Estimated by a model fitted to DFT

formula & functional & work of interfacial separation [J m-2] \\
\hline
Mo$_2$C (101) [Pbcn] with a ScSi (010) [Cmcm] overlayer & surrogate r2SCAN+rVV10 & 3.68 \\
Y$_5$Si$_3$ (10$\bar{1}$0) [P6$_3$/mcm] with an AlB$_2$ (10$\bar{1}$2) [P6/mmm] overlayer & surrogate r2SCAN+rVV10 & 2.76 \\